| Formula | Functional | Remark | Result |
|---|---|---|---|
| junction between HgCdTe (50% Hg) and indium antimonide on a (110) CdSe substrate | ML-HSE06 with spin–orbit coupling | this method failed a lab check | valence band offset (Hg0.5Cd0.5Te relative to InSb) -0.48 eV |
| junction between SiSn (12.5% Sn) and Al0.8125Ga0.1875As0.8125P0.1875 on a (001) AlAs0.875P0.125 substrate | ML-HSE06 with spin–orbit coupling | this method failed a lab check | valence band offset (Si0.875Sn0.125 relative to Al0.8125Ga0.1875As0.8125P0.1875) 0.62 eV |
| Cd0.0625Mg0.9375S/Hg0.125Zn0.875Se on GaAs(001) | ML-HSE06 with spin–orbit coupling | this method failed a lab check | valence band offset (Cd0.0625Mg0.9375S relative to Hg0.125Zn0.875Se) -1.67 eV |
| junction between Al0.25Ga0.75P0.1875Sb0.8125 and Al0.875In0.125As0.1875Sb0.8125 on a (110) GaAs0.3125Sb0.6875 substrate | ML-HSE06 with spin–orbit coupling | this method failed a lab check | valence band offset (Al0.25Ga0.75P0.1875Sb0.8125 relative to Al0.875In0.125As0.1875Sb0.8125) 0.13 eV |
| junction between In0.3125Ga0.6875As0.5Sb0.5 and GaAsP (43.75% P) on a (001) In0.8125Ga0.1875As substrate | ML-HSE06 with spin–orbit coupling | this method failed a lab check | valence band offset (In0.3125Ga0.6875As0.5Sb0.5 relative to GaAs0.5625P0.4375) 0.20 eV |
| junction between gallium antimonide and InAsP (56.25% P) on a (001) InAs substrate | ML-HSE06 with spin–orbit coupling | this method failed a lab check | valence band offset (GaSb relative to InAs0.4375P0.5625) 0.73 eV |
| junction between InGaAs (18.75% In) and gallium arsenide on a (001) In0.3125Al0.6875P substrate | ML-HSE06 with spin–orbit coupling | this method failed a lab check | valence band offset (In0.1875Ga0.8125As relative to GaAs) 0.09 eV |
| junction between SiGe (25% Ge) and gallium arsenide on a (001) Si0.5625Ge0.4375 substrate | ML-HSE06 with spin–orbit coupling | this method failed a lab check | valence band offset (Si0.75Ge0.25 relative to GaAs) -0.16 eV |